According to ML-r²SCAN, the (110) surface of Mo2O5 (molybdenum pentoxide) (C2/c) has a workfunction of 5.22 eV.
According to ML-r²SCAN, the (010) surface of K2Yb7Hf14Al21 (Cm) has a workfunction of 3.35 eV.
At the ML-r²SCAN+rVV10 level, the Ti2VIr (221) surface (Fm-3m) shows a workfunction of 3.86 eV.
According to ML-r²SCAN+rVV10, the (211) surface of Pd2RaO4 (I41/a) has a workfunction of 4.73 eV.
According to ML-r²SCAN, the Ba2SrNb2O7 (10-11) surface (R-3m) has a workfunction of 2.29 eV.
At the ML-r²SCAN level, the Hf4SiN (001) surface (P-4m2) shows a workfunction of 3.71 eV.
At the ML-r²SCAN level, the (112) surface of WPu (P4/nmm) shows a workfunction of 3.22 eV.
According to ML-r²SCAN, the Y5Sb4Se (010) surface (Immm) has a workfunction of 3.52 eV.